Surrogate-model predictions

| Compound | Functional | Remark | Work of separation [J m⁻²] |
|---|---|---|---|
| F-43m SiGe(110) on Amm2 KNbO3(010) | ML-predicted r2SCAN+rVV10 | - | 1.5 |
| Cu₃Au(111) coating on Ta₂Si(101) | ML-predicted r2SCAN+rVV10 | this method has passed no lab check, and failed one on pairs that react | 3.5 |
| NiAl(110)/ZrRu(110) interface | ML-predicted r2SCAN+rVV10 | - | 3.8 |
| Nb₂AlC(10-10)/Bi(01-12) interface | ML-predicted r2SCAN+rVV10 | - | 1.6 |
| FeNi₃(110)/AlF₃(10-14) interface | ML-predicted r2SCAN+rVV10 | this method failed a lab check: work of separation | 0.8 |
| R-3m CuInO2(11-20) on Immm Li2PdO2(001) | ML-predicted r2SCAN+rVV10 | - | 1 |
| Mo₂C(111)/CrB(111) interface | ML-predicted r2SCAN+rVV10 | - | 4.1 |
| TiSi₂(010) [Fddd]/TiIr₃(111) interface | ML-predicted r2SCAN+rVV10 | - | 4.6 |
| Y(0001) coating on LiGaO₂(100) | ML-predicted r2SCAN+rVV10 | this method failed a lab check: a work of adhesion's change between two substrates | 2.7 |
| tetragonal MoO₂(100)/CuSe₂(010) interface | ML-predicted r2SCAN+rVV10 | - | 0.8 |
| Ir(111)/AlF₃(0001) interface | ML-predicted r2SCAN+rVV10 | this method failed a lab check: work of separation | 0.5 |
| Im-3m Nb(100) on Fm-3m Th(111) | ML-predicted r2SCAN+rVV10 | - | 3.2 |